# Properties predicted by machine learning for materials that may not exist

Task: estimate the ML model of the study of adsorption in HSE06+D4 (starting from r²SCAN+rVV10's structures) result for a (11-2) slab of AcKCs2Cl6 (P21/c, No. 14).
Answer: HSE06-D4 adsorption energy of CO -0.26 eV

Task: estimate the ML-HSE06+SOC result for the Ga0.625Al0.375N/Al0.9375In0.0625N interface, (0001) orientation, at the in-plane lattice constant of GaN (remark: this method failed a lab check).
Answer: conduction band step from Al0.375Ga0.625N to In0.0625Al0.9375N 0.55 eV

Task: estimate the ML-r²SCAN+rVV10 result for tetragonal TiAlN2(001) [rock salt (100)] grown on cubic Ag(111) (remark: this method failed a lab check).
Answer: W_sep 1.68 J/m2

Q: What does ML-r²SCAN+rVV10 give for Y2TiSiPb2O9 (P21/c, No. 14)?
A: The predicted electronic band gap is 3.03 eV.

Task: estimate the ML-r²SCAN with HSE06 band edges result for O on Te's site in OsTe2 (Pnnm) (remark: further charges may be stable).
Answer: trap level Et − Ev (−1/0) 0.84 eV

Task: estimate the ML-r²SCAN+rVV10 with HSE06 band edges result for cubic ZnTe(100) with a tetragonal Nb4O5(100) overlayer (remark: this method failed a lab check).
Answer: Schottky barrier height for electrons 1.17 eV

Q: What does ML-DFT-r2SCAN give for amorphous Al2O3 with a crystalline In3MoN4 metal gate (remark: a learned potential made the glass)?
A: The work of adhesion Wad for rigid separation is 1.28 J/m2.

Task: estimate the ML-r²SCAN with HSE06 band edges result for Pd on Sr's site in Sr6CaHf(BO3)6 (R-3) (in the growth that favours it most) (remark: further charges may be stable).
Answer: midgap formation energy 1.40 eV

Q: What does ML-DFT-r2SCAN give for Ca in Al at 450 K?
A: The GB segregation free energy is -1.12 eV.

Task: estimate the ML-DFT-r2SCAN result for a-Hf0.49Zr0.33Si0.18O2 (remark: a learned potential made the glass).
Answer: static dielectric constant ε0 16.9

Task: estimate the ML-r²SCAN+rVV10 result for a-As6Bi14Si5Te75 (remark: a learned potential made the glass).
Answer: Young's modulus 19.6 GPa

Q: What does ML-r²SCAN+rVV10 give for the (210) surface of Hg2Mg2TeS3 (C2)?
A: The specific surface energy is 0.49 J/m2.

Q: What does ML-DFT-r2SCAN give for MoDyB4 (Pbam, No. 55)?
A: The direction-averaged phonon thermal conductivity of the isotopically pure crystal at 300 K from the Boltzmann transport equation with r2SCAN is 38 W m-1 K-1.

Task: estimate the ML-DFT-r2SCAN result for a-Si0.86Y0.14OxNy (N/(N+O) = 0.85) (remark: a learned potential made the glass).
Answer: static dielectric constant ε0 10.1

Q: What does ML-r²SCAN with hybrid band edges give for amorphous MgSiO3 on monolayer MoSe2 (remark: a learned potential made the glass; this method failed a lab check)?
A: The electron injection barrier is 2.53 eV.

Q: What does ML-r²SCAN+rVV10 give for a (310) slab of Ho5Si3Se2 (Cmcm, No. 63)?
A: The specific surface energy is 1.03 J/m2.

Q: What does ML-r²SCAN+U give for a neutral O vacancy in BeCo3Al8O16 (P63mc) (O-rich)?
A: The E_f is 6.68 eV.

Task: estimate the ML-DFT-r2SCAN result for AlCu4Ca (Cmmm, No. 65).
Answer: G 45.5 GPa

Task: estimate the ML-r²SCAN+rVV10 with HSE06 band edges result for rhombohedral TlBiTe2(0001) with a cubic TbHg(100) overlayer (remark: this method failed a lab check; 4f levels left out).
Answer: Schottky barrier height for electrons -0.49 eV

Q: What does ML-DFT-r2SCAN give for TiRu on AlGaAs2(001)?
A: The specific interfacial energy is 1.20 J/m2.

Q: What does an ML model of a dielectric-dependent hybrid+SOC give for the β-Al0.25In0.5Ga1.25O3/β-AlGa0.5In0.5O3 interface, (001) orientation, at the in-plane lattice constant of β-In0.5Ga1.5O3 (remark: this method failed a lab check)?
A: The valence band step from β-AlIn0.5Ga0.5O3 to β-Al0.25In0.5Ga1.25O3 is 0.19 eV.

Task: estimate the ML-DFT-r2SCAN result for Dy2TeMo2O8 (P-42m).
Answer: hole effective mass mh* 2.45 m_e

Task: estimate the ML-BEEF-vdW, on RPBE's structures result for a (105) slab of Nb4TaO5 (Immm, No. 71).
Answer: BEEF-vdW nitrogen adsorption energy E_ads -2.41 eV

Q: What does ML-DFT-r2SCAN give for largely disordered Tl on amorphous HfO2 (remark: a learned potential made the glass; this method failed a lab check)?
A: The effective work function is 3.89 eV.